formula	symmetry	theory	transverse contraction ratio
MoO6SrY2	No. 1	ML-r2SCAN+U	0.315
In5Pt4SiTe5Y	No. 71	ML-r2SCAN	0.329
Ag2Sc2Ta	No. 127	ML-r2SCAN	0.334
CGaTi2	No. 194	ML-r2SCAN	0.192
Ag2Al6Y	No. 123	ML-r2SCAN	0.346
CP2Ti4	No. 55	ML-r2SCAN	0.262
CuGePd5Pt9	No. 123	ML-r2SCAN	0.384
C9H7ClN2Se2	No. 4	ML-r2SCAN+rVV10	0.314
CaGe3	I4/mmm	ML-r2SCAN	0.249
AsNb2Pt4Cu	P4mm	ML-r2SCAN	0.325
Cl4I5NpRb2Sb	No. 107	ML-r2SCAN+rVV10	0.313
Ge3Ir2RuSc3	No. 47	ML-r2SCAN	0.276
Al2ScZr	No. 38	ML-r2SCAN	0.249
AuPt8	No. 139	ML-r2SCAN	0.399
Mn4CuZn4	I4/mmm	ML-r2SCAN	0.291
LaIn2Au2Sn2	R-3m	ML-r2SCAN	0.375
Co32Ge3N5P30Zr6	No. 44	ML-r2SCAN	0.257
Nb3Mg8Sn	P3m1	ML-r2SCAN	0.243
W3GaSi2	P6/mmm	ML-r2SCAN	0.266
CaCd3Au4	I4/mmm	ML-r2SCAN	0.399
As9Li7Mo7S12Tl4	No. 186	ML-r2SCAN+rVV10	0.273
Tm2Rh3Si5	Ibam	ML-r2SCAN	0.330
ScRuIr2B	P4/mmm	ML-r2SCAN	0.244
Ga4Si	No. 65	ML-r2SCAN	0.418
ZrSc4GaPt12	P63/m	ML-r2SCAN	0.346
GeIn4MgSe8	No. 137	ML-r2SCAN+rVV10	0.360
Bi2Pt3	No. 72	ML-r2SCAN	0.412
BiOsO3	Cm	ML-r2SCAN	0.316
C8H34Co4S4O18As6	No. 2	ML-r2SCAN+rVV10	0.289
As2BiLi6P3	No. 55	ML-r2SCAN	0.214
Sb2Sr2Zn	No. 36	ML-r2SCAN+rVV10	0.260
Pd5Ge3N	P63/mcm	ML-r2SCAN	0.380